Properties predicted by machine learning for known or invented materials:

When amorphous Fe-B-Hf (19 at.% B and 12 at.% Hf, balance Fe) is calculated with ML-r2SCAN (remark: a learned potential made the glass), the mass density is 8.83 g/cc.

When amorphous Zr47Ti24Si16Y13 oxide is calculated with ML-r2SCAN+rVV10 (remark: a learned potential made the glass), the mass density is 4.62 g/cc.

When amorphous Ni33C19Ta40Si8 is calculated with ML-r2SCAN (remark: a learned potential made the glass), the mass density is 12.34 g/cc.

We ran ML-r2SCAN+rVV10 on amorphous Si24Se52Te24 (remark: a learned potential made the glass) and found that its mass density is 3.95 g/cc.

We ran ML-r2SCAN+rVV10 on amorphous S-As-Hf (27 at.% As and 16 at.% Hf, balance S) (remark: a learned potential made the glass) and found that its mass density is 4.43 g/cc.

When amorphous As21Se40S39 is calculated with ML-r2SCAN+rVV10 (remark: a learned potential made the glass), the mass density is 3.47 g/cc.

When amorphous Sb34Si28Ge4Te34 is calculated with ML-r2SCAN+rVV10 (remark: a learned potential made the glass), the mass density is 5.06 g/cc.

When amorphous hafnium gallium aluminum oxide (Ga/(Hf+Ga+Al) = 0.15, Al/(Hf+Ga+Al) = 0.14) is calculated with ML-r2SCAN+rVV10 (remark: a learned potential made the glass), the mass density is 8.27 g/cc.

We ran ML-r2SCAN on amorphous Fe54Zr24B14Mo8 (remark: a learned potential made the glass) and found that its mass density is 7.32 g/cc.

We ran ML-r2SCAN+rVV10 on amorphous In68Mg26Ge6 oxide (remark: a learned potential made the glass) and found that its mass density is 6.00 g/cc.

We ran ML-r2SCAN on amorphous Fe-B-Hf (18 at.% B and 6 at.% Hf, balance Fe) (remark: a learned potential made the glass) and found that its mass density is 8.15 g/cc.

We ran ML-r2SCAN+rVV10 on amorphous SiLaON (33.2 at.% Si, 6.8 at.% La, 27 at.% O and 33 at.% N) (remark: a learned potential made the glass) and found that its mass density is 3.60 g/cc.

When amorphous S-Si-Nb-P (20 at.% Si, 17 at.% Nb and 5 at.% P, balance S) is calculated with ML-r2SCAN+rVV10 (remark: a learned potential made the glass), the mass density is 2.74 g/cc.

We ran ML-r2SCAN+rVV10 on amorphous silicon zirconium phosphorus boron oxide (Zr/(Si+Zr+P+B) = 0.31, P/(Si+Zr+P+B) = 0.22, B/(Si+Zr+P+B) = 0.11) (remark: a learned potential made the glass) and found that its mass density is 3.13 g/cc.

We ran ML-r2SCAN+rVV10 on amorphous Ti87Mn13 oxide (remark: a learned potential made the glass) and found that its mass density is 4.03 g/cc.

We ran ML-r2SCAN+rVV10 on amorphous Lu61Si39 oxynitride with 19% N (remark: a learned potential made the glass) and found that its mass density is 6.91 g/cc.

We ran ML-r2SCAN+rVV10 on amorphous Te-P-Sb-Ge (18 at.% P, 18 at.% Sb and 17 at.% Ge, balance Te) (remark: a learned potential made the glass) and found that its mass density is 5.36 g/cc.

When amorphous AlSiBON (26.9 at.% Al, 9.8 at.% Si, 6 at.% B, 33.8 at.% O and 23.5 at.% N) is calculated with ML-r2SCAN+rVV10 (remark: a learned potential made the glass), the mass density is 2.91 g/cc.

We ran ML-r2SCAN+rVV10 on amorphous As8Te86S6 (remark: a learned potential made the glass) and found that its mass density is 5.54 g/cc.

We ran ML-r2SCAN+rVV10 on amorphous Si60Mg40 oxynitride with 63% N (remark: a learned potential made the glass) and found that its mass density is 2.91 g/cc.

We ran ML-r2SCAN on amorphous Fe-Co-B-Ba (18 at.% Co, 14 at.% B and 11 at.% Ba, balance Fe) (remark: a learned potential made the glass) and found that its mass density is 6.66 g/cc.

When amorphous Mo47B39Al14 is calculated with ML-r2SCAN (remark: a learned potential made the glass), the mass density is 7.44 g/cc.

We ran ML-r2SCAN on amorphous Co-P-Ta (16 at.% P and 7 at.% Ta, balance Co) (remark: a learned potential made the glass) and found that its mass density is 9.28 g/cc.

We ran ML-r2SCAN+rVV10 on amorphous SiZrBON (19.8 at.% Si, 10.7 at.% Zr, 9.1 at.% B, 32 at.% O and 28.4 at.% N) (remark: a learned potential made the glass) and found that its mass density is 3.44 g/cc.

When amorphous lutetium hafnium tellurium oxide (Hf/(Lu+Hf+Te) = 0.3, Te/(Lu+Hf+Te) = 0.14) is calculated with ML-r2SCAN+rVV10 (remark: a learned potential made the glass), the mass density is 8.68 g/cc.

We ran ML-r2SCAN on amorphous Ni-Zr-W (11 at.% Zr and 6 at.% W, balance Ni) (remark: a learned potential made the glass) and found that its mass density is 9.64 g/cc.

We ran ML-r2SCAN+rVV10 on amorphous Se-Si-Te (33 at.% Si and 8 at.% Te, balance Se) (remark: a learned potential made the glass) and found that its mass density is 3.38 g/cc.

We ran ML-r2SCAN on amorphous Co-Si-Nb (24 at.% Si and 22 at.% Nb, balance Co) (remark: a learned potential made the glass) and found that its mass density is 7.87 g/cc.

When amorphous Co41Ta32Ni16B11 is calculated with ML-r2SCAN (remark: a learned potential made the glass), the mass density is 12.48 g/cc.

We ran ML-r2SCAN+rVV10 on amorphous tungsten aluminum oxide (Al/(W+Al) = 0.31) (remark: a learned potential made the glass) and found that its mass density is 4.93 g/cc.

When amorphous Te-S-Ge (26 at.% S and 22 at.% Ge, balance Te) is calculated with ML-r2SCAN+rVV10 (remark: a learned potential made the glass), the mass density is 4.62 g/cc.

We ran ML-r2SCAN+rVV10 on amorphous scandium strontium gallium tellurium oxide (Sr/(Sc+Sr+Ga+Te) = 0.22, Ga/(Sc+Sr+Ga+Te) = 0.18, Te/(Sc+Sr+Ga+Te) = 0.12) (remark: a learned potential made the glass) and found that its mass density is 4.46 g/cc.